These calculated values have been blurred a little, so none is exact

One C atom in place of a host O atom in the first coordination shell of the Fe_Ga substitutional defect in β-Ga2O3 was studied in approximate HSE06, where its transition level above valence band (-1/-2) equals 4.23 eV. Within approximate HSE06, F substituting for O next to Si replacing a Hf atom in HfO2 (space group Pca21) (remark: some electrons of F_O–Si_Hf(-2) may be the host's own; some electrons of F_O–Si_Hf(-3) may be the host's own) is found to have a -2/-3 level relative to the VBM of 5.3 eV. Within approximate HSE06, a complex of one P atom in place of a host Si atom and the Si vacancy at nearest-neighbour separation in β-Si3N4 (remark: the host may rearrange around P_Si–v_Si(+1); the host may rearrange around P_Si–v_Si(0); P_Si–v_Si can rearrange into a lower defect) is found to have a E(+1/0) − E_VBM of 0.77 eV. Ta on Zr's site next to Y on Zr's site in monoclinic ZrO2 was studied in approximate HSE06, where its transition level for +1/0 relative to the VBM equals 0.34 eV. The Zn_Al-H_i pair in alpha-Al2O3 was studied in approximate HSE06, where its ε(+1/0) above the valence band maximum equals 0.69 eV.